Learned estimates of DFT results for materials that may not exist (not calculations)

| Crystal | Functional | Remark | Conduction band offset ΔEc (positive if lower in the first layer) [eV] |
|---|---|---|---|
| Cd0.4375Zn0.5625Se/In0.3125Al0.6875As0.5Sb0.5 heterostructure on InP(110) | ML-HSE06 + spin-orbit coupling | this method failed a lab check | 0.73 |
| In0.0625Ga0.9375As/AlP on Ge(110) | ML-HSE06 + spin-orbit coupling | this method failed a lab check | -0.14 |